Surrogate-model predictions for materials that may not exist.

## CaHfO3 (Pnma), Nb on Hf's site
ML-r²SCAN with HSE06 band edges results
remark: further charges may be stable
charge-state transition level (1−/0) under the CBM: 1.42 eV

## monoclinic SiS2 (P2_1/c, #14), S-on-Si antisite defect
ML-HSE06 hybrid DFT results
remark: further charges may be stable
charge-state transition level (1−/0) under the CBM: 1.49 eV

## orthorhombic ZnMgSe2 (Pna2_1, #33), vacancy on the Se sublattice
ML-DD-RSH-CAM results
remark: further charges may be stable
charge-state transition level (1−/0) under the CBM: 0.31 eV

## cubic ZnCd3S4 (P-43m, #215), As on the S site
ML-r²SCAN with HSE06 band edges results
remark: further charges may be stable
charge-state transition level (1−/0) under the CBM: 1.22 eV

## orthorhombic CdAg2GeTe4 (Pmmm, #47), vacancy on the Ag sublattice
ML-HSE06 hybrid DFT results
remark: further charges may be stable
charge-state transition level (1−/0) under the CBM: 0.54 eV

## monoclinic Sn2RbCsP2 (P2_1/m, #11), Mn on the Rb site
ML-r²SCAN with HSE06 band edges results
remark: further charges may be stable
charge-state transition level (1−/0) under the CBM: 0.16 eV

## cubic ZnTe (F-43m, #216), vacancy on the Te sublattice
ML-DD-RSH-CAM results
remark: further charges may be stable
charge-state transition level (1−/0) under the CBM: 0.91 eV

## tetragonal TiZrO4 (I4_1/amd, #141), vacancy on the Ti sublattice
ML-r²SCAN with HSE06 band edges results
remark: further charges may be stable
charge-state transition level (1−/0) under the CBM: 2.72 eV

## monoclinic In2Te3O9 (P2_1/c, #14), Cl on the O site
ML-r²SCAN with HSE06 band edges results
remark: further charges may be stable
charge-state transition level (1−/0) under the CBM: 1.33 eV

## cubic SnSr6O8 (Fm-3m, #225), native Sn interstitial
ML-DD-RSH-CAM results
remark: further charges may be stable
charge-state transition level (1−/0) under the CBM: 0.81 eV

## ZnTiNb2O8 (P2), Zn vacancy
ML-r²SCAN with HSE06 band edges results
remark: further charges may be stable
charge-state transition level (1−/0) under the CBM: 3.42 eV

## orthorhombic Cd2HgTe2Se (Cmc2_1, #36), Li on the Hg site
ML-DD-RSH-CAM results
remark: further charges may be stable
charge-state transition level (1−/0) under the CBM: 1.06 eV

## Be2BSb4N (C2), O on N's site
ML-DD-RSH-CAM results
remark: further charges may be stable
charge-state transition level (1−/0) under the CBM: 0.33 eV

## monoclinic WZn2O4 (C2/c, #15), W-on-Zn antisite defect
ML-HSE06 hybrid DFT results
remark: further charges may be stable
charge-state transition level (1−/0) under the CBM: 0.55 eV

## monoclinic Ga2BaGe2O8 (P2_1/c, #14), Ca on the Ga site
ML-HSE06 hybrid DFT results
remark: further charges may be stable
charge-state transition level (1−/0) under the CBM: 3.67 eV

## MgB2C2 (Cmce), Cu on Mg's site
ML-DD-RSH-CAM results
remark: further charges may be stable
charge-state transition level (1−/0) under the CBM: 1.34 eV

## orthorhombic Ag3AsS4 (Pmn2_1, #31), P on the S site
ML-HSE06 hybrid DFT results
remark: further charges may be stable
charge-state transition level (1−/0) under the CBM: 0.69 eV

## tetragonal GeSe2 (I-42d, #122), F on the Se site
ML-r²SCAN with HSE06 band edges results
remark: further charges may be stable
charge-state transition level (1−/0) under the CBM: 1.24 eV

## GaAl2P3 (Cc), Mg on Ga's site
ML-HSE06 hybrid DFT results
remark: further charges may be stable
charge-state transition level (1−/0) under the CBM: 2.24 eV

## SrSi7P10 (P1), P vacancy
ML-DD-RSH-CAM results
remark: further charges may be stable
charge-state transition level (1−/0) under the CBM: 0.16 eV

## NaBaAlTeO6 (P4/nmm), Te on Al's site
ML-r²SCAN with HSE06 band edges results
remark: further charges may be stable
charge-state transition level (1−/0) under the CBM: 0.28 eV

## tetragonal BeNaP (P4/nmm, #129), O on the P site
ML-r²SCAN with HSE06 band edges results
remark: further charges may be stable
charge-state transition level (1−/0) under the CBM: 0.11 eV

## cubic Ti2In6PtO9 (Fm-3m, #225), In-on-Pt antisite defect
ML-r²SCAN with HSE06 band edges results
remark: further charges may be stable
charge-state transition level (1−/0) under the CBM: 0.64 eV

## tetragonal ZnSrAsF (P4/nmm, #129), Zn-on-Sr antisite defect
ML-r²SCAN with HSE06 band edges results
remark: further charges may be stable
charge-state transition level (1−/0) under the CBM: 0.62 eV

## tetragonal GaBAs2 (I-42d, #122), native As interstitial
ML-r²SCAN with HSE06 band edges results
remark: further charges may be stable
charge-state transition level (1−/0) under the CBM: 0.77 eV

## GaTaO4 (P2/c), Mg on Ga's site
ML-r²SCAN with HSE06 band edges results
remark: further charges may be stable
charge-state transition level (1−/0) under the CBM: 4.28 eV

## cubic MgTe2 (Pa-3, #205), N on the Te site
ML-r²SCAN+rVV10 with HSE06 band edges results
remark: further charges may be stable
charge-state transition level (1−/0) under the CBM: 1.77 eV

## Al2SbAs (P-4m2), O on Sb's site
ML-HSE06 hybrid DFT results
remark: further charges may be stable
charge-state transition level (1−/0) under the CBM: 0.89 eV

## Zn2GeSiP4 (I-4), Fe on Zn's site
ML-HSE06 hybrid DFT results
remark: further charges may be stable
charge-state transition level (1−/0) under the CBM: 0.51 eV

## tetragonal ZnSiP2 (I-42d, #122), Al on the Si site
ML-r²SCAN with HSE06 band edges results
remark: further charges may be stable
charge-state transition level (1−/0) under the CBM: 1.95 eV

## keutschite (Cu2AgAsS4), Se on the S site
ML-r²SCAN with HSE06 band edges results
remark: further charges may be stable
charge-state transition level (1−/0) under the CBM: 0.01 eV

## cubic YSr2HO3 (Fm-3, #202), vacancy on the O sublattice
ML-DD-RSH-CAM results
remark: further charges may be stable
charge-state transition level (1−/0) under the CBM: 0.59 eV